Surrogate-model predictions

Crystal & Theory & Remark & Result \\
\hline
Mg₂NF(001) covered by ZnSb₂O₆(100) & ML-r2SCAN+rVV10 & - & separation work 1.21 J m⁻² \\
PaAs₂(001) covered by WC(10-10) & ML-r2SCAN+rVV10 & - & separation work 2.46 J m⁻² \\
Nb(110) on InTaO4(−111) (wolframite structure) & ML-r2SCAN+rVV10 & this method failed a lab check: a work of adhesion's change between two substrates & ideal work of separation (W_sep) 2.59 J m⁻² \\
KI(100) covered by TaSe₃(10-2) & ML-r2SCAN+rVV10 & this method failed a lab check: work of separation & separation work 0.21 J m⁻² \\
film of Ir(001) on LaOCl(001) (matlockite type) & ML-r2SCAN+rVV10 & this method failed a lab check: a work of adhesion's change between two substrates & ideal work of separation (W_sep) 0.81 J m⁻² \\
PaIr₃(100) covered by Pt₃Ge(101) & ML-r2SCAN+rVV10 & - & separation work 3.83 J m⁻² \\
P-62m TaN(10-11) on Fm-3m Rh(110) & ML-r2SCAN+rVV10 & - & separation work 3.89 J m⁻² \\
film of Al(111) on TaN-terminated Ta₂N(10−11) (ε-Fe2N type) & ML-r2SCAN+rVV10 & this method has passed no lab check, and failed one on pairs that react & ideal work of separation (W_sep) 2.37 J m⁻² \\
P4/mmm TiAl(001) on P21/c XeF3(10-1) & ML-r2SCAN+rVV10 & this method failed a lab check: work of separation & separation work 7.43 J m⁻² \\
Fm-3m CeO2(110) on Pnma NdScO3(100) & ML-r2SCAN+rVV10 & - & separation work 1.91 J m⁻² \\
MnPt(110) covered by TaGe₂(10-11) & ML-r2SCAN+rVV10 & - & separation work 2.96 J m⁻² \\
BaGeO₃(001) covered by LaBi(100) & ML-r2SCAN+rVV10 & this method failed a lab check: work of separation & separation work 0.93 J m⁻² \\
BaS₃(001) covered by Ca₂ZnN₂(110) & ML-r2SCAN+rVV10 & - & separation work 0.36 J m⁻² \\
LaSb(100) covered by Sn(100) & ML-r2SCAN+rVV10 & - & separation work 1 J m⁻² \\
film of CuPd(110) on LiGaO₂(100) (β-NaFeO2 type) & ML-r2SCAN+rVV10 & this method failed a lab check: a work of adhesion's change between two substrates & ideal work of separation (W_sep) 1.74 J m⁻² \\
Ru(10-10) covered by PtSi(011) & ML-r2SCAN+rVV10 & - & separation work 3.83 J m⁻² \\